ML-r²SCAN+rVV10 predicts that amorphous Ag14Sn7Te79 (remark: a learned potential made the glass) has a mean bond length of 2.889 Å.

ML-r²SCAN+rVV10 gives amorphous HfO2–P2O5 (93 mol% HfO2, 7 mol% P2O5) (remark: a learned potential made the glass) a mean bond length of 2.056 Å.

ML-r²SCAN+rVV10 predicts that amorphous Si47P27K26 oxide (remark: a learned potential made the glass) has a mean bond length of 2.073 Å.

ML-r²SCAN+rVV10 gives amorphous H11Si89 (density 2.308 g/cm³) (remark: a learned potential made the glass) a mean bond length of 2.343 Å.